Estimated by a model fitted to DFT

Q: What does surrogate r²SCAN+rVV10 give for Fm-3m HfC(100) on P63/mmc Tb(10-11)?
A: The work of interfacial separation is 2.5 J/m2.

Task: estimate the surrogate r²SCAN+rVV10 result for tetragonal YSi2(001) on an orthorhombic CrB(010) substrate.
Answer: work of interfacial separation 5.2 J/m2

Q: What does surrogate r²SCAN+rVV10 give for I41/amd YSi2(001) on I4/mmm Rb2HgO2(101) (remark: this method failed a lab check: work of separation)?
A: The work of interfacial separation is 0.6 J/m2.

Q: What does surrogate r²SCAN+rVV10 give for the Sr(111)–tungsten carbide-type TaN(10−10) interface (remark: this method has passed no lab check, and failed one on pairs that react)?
A: The work of separation (WoS) is 2 J/m2.

Task: estimate the surrogate r²SCAN+rVV10 result for tetragonal Mo2B(101) on a cubic MnS(100) substrate (remark: this method failed a lab check: work of separation).
Answer: work of interfacial separation 2.2 J/m2

Q: What does surrogate r²SCAN+rVV10 give for orthorhombic AuSn4(010) on a hexagonal La(0001) substrate?
A: The work of interfacial separation is 2.7 J/m2.

Task: estimate the surrogate r²SCAN+rVV10 result for orthorhombic PtO2(010) on a rhombohedral KErTe2(10-14) substrate.
Answer: work of interfacial separation 1.8 J/m2

Q: What does surrogate r²SCAN+rVV10 give for tetragonal TiAl(101) on a tetragonal Pd4S(001) substrate?
A: The work of interfacial separation is 4.6 J/m2.

Task: estimate the surrogate r²SCAN+rVV10 result for cubic Na3OCl(100) on a cubic ZnSe2(100) substrate.
Answer: work of interfacial separation 1.1 J/m2

Q: What does surrogate r²SCAN+rVV10 give for cubic AcH2(110) on a tetragonal LaSF(101) substrate (remark: this method failed a lab check: work of separation)?
A: The work of interfacial separation is 1.1 J/m2.

Task: estimate the surrogate r²SCAN+rVV10 result for hexagonal TaSi2(0001) on a cubic TiNiSn(110) substrate (remark: this method failed a lab check: work of separation).
Answer: work of interfacial separation 3.4 J/m2

Q: What does surrogate r²SCAN+rVV10 give for monoclinic AlNbO4(20-1) on a tetragonal MgF2(100) substrate?
A: The work of interfacial separation is 0.6 J/m2.

Task: estimate the surrogate r²SCAN+rVV10 result for tetragonal MgF2(110) on a trigonal BaMg2P2(0001) substrate.
Answer: work of interfacial separation 0.7 J/m2

Q: What does surrogate r²SCAN+rVV10 give for I4/mmm ZrH2(101) on Pm-3n Mo3Si(100)?
A: The work of interfacial separation is 2.8 J/m2.

Task: estimate the surrogate r²SCAN+rVV10 result for cubic Cu3Au(111) on an orthorhombic Cr3C(010) substrate.
Answer: work of interfacial separation 4.3 J/m2

Task: estimate the surrogate r²SCAN+rVV10 result for monoclinic Hf2Te(100) on a hexagonal Mg(10-11) substrate.
Answer: work of interfacial separation 1.5 J/m2